an ML model of a learned potential predicts that melt-quenched amorphous Mg₀.₆₇Si₀.₂₈Y₀.₀₅O₁.₃₀₅ has a density of 3.00 g/cm³.
ML-DFT-r2SCAN predicts that melt-quenched amorphous Si₀.₅₅Zr₀.₄B₀.₀₅O₁.₉₇₅ (remark: a learned potential made the glass) has a static dielectric constant of 8.6.
ML-DFT-r2SCAN predicts that GeTe7Se8O32 in P1 has a formation energy of -0.91 eV per atom.
ML-DFT-r2SCAN predicts that CaZr2Ir4Ru in Pn-3m has a plasma energy in r2SCAN of 3.88 eV.
ML-r2SCAN+rVV10 gives InGaSb₂(100) [P-4m2] [zincblende (110)]/TiNiSn(110) [F-43m] (remark: this method failed a lab check) a work of separation of 2.34 J/m².
ML-DFT-r2SCAN predicts that the LiInGe₂N₄ (001) surface in Pbcn, orthorhombic has an adsorption energy of F by r2SCAN of -0.05 eV.
ML-DFT-r2SCAN predicts that Zr9Nb3Ir8Ru4 in Cmcm has a plasma frequency of 2.94 eV.
ML-DFT-r2SCAN gives Tb₄TeS₅ in I-4, tetragonal a bulk modulus of 70 GPa.
ML-r2SCAN+rVV10 with HSE06 band edges predicts that a selenium vacancy defect in CdMgSe₂ in P-4m2, tetragonal (in the growth that favours it most) (remark: further charges may be stable) has a formation energy with Fermi level in mid gap of 1.83 eV.
ML-r2SCAN+rVV10 gives Ca8Al4In3As15 in P-1 a hole mass of 0.64 m_e.
ML-DFT-r2SCAN predicts that Pd₂CuNi₃ in Cmmm, orthorhombic has a formation energy of 0.06 eV per atom.
ML-DFT-r2SCAN predicts that TlSc₃B₅ in R-3m, rhombohedral has a shear modulus of 103 GPa.